Estimated by a model fitted to DFT

rock salt-type ZrC (001) covered by CuAu (101) was studied in surrogate r2SCAN+rVV10 (remark: this method has passed no lab check, and failed one on pairs that react), where its work of separation W_sep equals 2.13 J/m². Fd-3m Bi2Sn2O7(110) on Fm-3m RbH(110) was studied in surrogate r2SCAN+rVV10, where its work of separation W_sep equals 1.04 J/m². Fm-3m Ir2P (100)/P63/mmc WSe2 (0001) was studied in surrogate r2SCAN+rVV10 (remark: this method failed a lab check: work of separation), where its work of separation W_sep equals 1.72 J/m². Within surrogate r2SCAN+rVV10, P63/mmc Ti (10-10)/C2/m AlNbO4 (20-1) (remark: this method failed a lab check: work of separation) is found to have a work of separation W_sep of 2.52 J/m². Pm-3m YbPd (110)/P63/mmc VP (10-10) was studied in surrogate r2SCAN+rVV10, where its work of separation W_sep equals 2.09 J/m². Pm-3n Nb3Pt (111)/P63/mmc Ti (0001) was studied in surrogate r2SCAN+rVV10, where its work of separation W_sep equals 4.52 J/m². I4/mcm Ta2Ni (211)/Cmcm BaPd (010) was studied in surrogate r2SCAN+rVV10, where its work of separation W_sep equals 2.05 J/m². Within surrogate r2SCAN+rVV10, P21/c Pd7Se2 (100)/Fm-3m Ir (111) is found to have a work of separation W_sep of 3.33 J/m². Ti-terminated aluminium diboride-type TiB2 (0001) covered by Mg (0001) was studied in surrogate r2SCAN+rVV10 (remark: this method has passed no lab check, and failed one on pairs that react), where its work of separation W_sep equals 2.74 J/m². P63/mmc Ru (10-10)/P42/mnm Ti2N (111) was studied in surrogate r2SCAN+rVV10, where its work of separation W_sep equals 5.49 J/m². Im-3m Mo (110)/I-42d CuInSe2 (101) was studied in surrogate r2SCAN+rVV10 (remark: this method failed a lab check: work of separation), where its work of separation W_sep equals 2.61 J/m². Within surrogate r2SCAN+rVV10, Pm-3m TiRu (111)/Fm-3m TiC (100) is found to have a work of separation W_sep of 3.41 J/m². Im-3m Ta (100)/P63/mmc Pt2Si3 (0001) was studied in surrogate r2SCAN+rVV10, where its work of separation W_sep equals 4.32 J/m². Within surrogate r2SCAN+rVV10, Pnma Cr3C2 (100)/R3m MoS2 (0001) (remark: this method failed a lab check: work of separation) is found to have a work of separation W_sep of 1.76 J/m². Within surrogate r2SCAN+rVV10, Pnma Ca2GeO4 (100)/I41/a SrMoO4 (101) is found to have a work of separation W_sep of 1.27 J/m². Cr(110) on BaO(110) (rock salt structure) was studied in surrogate r2SCAN+rVV10 (remark: this method failed a lab check: a work of adhesion's change between two substrates), where its work of separation W_sep equals 1.56 J/m².